Estimates, from a fitted model

# ML-estimated melting point [kelvins]; ML-estimated formation energy [eV/atom]; ML-estimated bulk modulus [GPa]; ML-estimated highest zone-centre phonon frequency [cm⁻¹]
Na2Hg(GeSe3)2 is 779 -0.59 23.4 324
Rb2SBr6 is 800 -0.95 15.7 310
Cs-Ni compound CsNi is 672 0.13 12.6 304
Lu-Yb compound LuYb is 1256 -0.05 24.5 118
DyNi2In is 1477 -0.45 101 227
scandium oxide ScO2 is 2196 -3.31 197 855
yttrium erbium oxide YErO3 is 2517 -3.93 154 625
potassium calcium chloride K3Ca2Cl7 (I4/mmm) is 971 -2.54 22.4 259